# Surrogate-model predictions for known or invented materials (not simulated directly)

When Ca23HgSi8O40 in P2, no. 3 is calculated with ML-DD-RSH-CAM with spin-orbit coupling, the predicted VBM–CBM gap is 6.00 eV. We ran ML-DD-r2SCANH on sodium fluoride in P6_3/mmc, no. 194 and found that its predicted VBM–CBM gap is 11.26 eV. When CaTc15Si8O40 in P1, no. 1 is calculated with ML-DFT-HSE06, the predicted VBM–CBM gap is 1.32 eV. When CsSrSb in P4/nmm, no. 129 is calculated with ML-DFT-HSE06, the predicted VBM–CBM gap is 2.00 eV. When NaBa2AgAl2S6 in P21/c is calculated with ML-DFT-HSE06, the predicted VBM–CBM gap is 3.63 eV. When NiZr2S6 in P-1 is calculated with ML-DFT-HSE06, the predicted VBM–CBM gap is 1.12 eV. When Ca2RhO6 in P-31m is calculated with ML-DFT-HSE06, the predicted VBM–CBM gap is 0.30 eV. When UHg2MoW2O12 in P2_1/c, no. 14 is calculated with ML-DFT-HSE06, the predicted VBM–CBM gap is 2.18 eV. When CsMgAlTe3 in C2/c, no. 15 is calculated with ML-DFT-HSE06, the predicted VBM–CBM gap is 2.70 eV. When KAc2Ag2AuF12 in P2/c, no. 13 is calculated with ML-DFT-HSE06, the predicted VBM–CBM gap is 2.45 eV. When Ag2ScF6 in Pnnm, no. 58 is calculated with ML-DFT-HSE06, the predicted VBM–CBM gap is 0.20 eV. We ran ML-DFT-HSE06 on RbV3O7 in Pnma, no. 62 and found that its predicted VBM–CBM gap is 2.78 eV. We ran ML-DFT-HSE06 on Si13H13AgB2O2Se in P-1, no. 2 and found that its predicted VBM–CBM gap is 2.91 eV. When Os7In12Al12 in Pm-3, no. 200 is calculated with ML-DFT-HSE06, the predicted VBM–CBM gap is 0.00 eV. When Fr4Cs8Be2HgSb6 in P6_3mc, no. 186 is calculated with ML-DFT-HSE06, the predicted VBM–CBM gap is 1.28 eV. When BaZn3InSnF12 in Cmm2, no. 35 is calculated with ML-DFT-HSE06, the predicted VBM–CBM gap is 1.06 eV.